Properties predicted by machine learning for real and hypothetical materials:

formula & space group & theory & predicted band gap E$_{g}$ [eV] \\
\hline
ScAg2BiO4 & R-3m & ML-TASK & 2.1 \\
In$_{36}$MnSe$_{17}$Te$_{18}$ & #156 & ML-r2SCAN+rVV10 & 0.7 \\
orthorhombic NpInPbBr$_{3}$F$_{3}$ & Fdd2, No. 43 & ML-r2SCAN+U & 2.3 \\
SrCa2P4 & Cccm & ML-PBEsol & 0.1 \\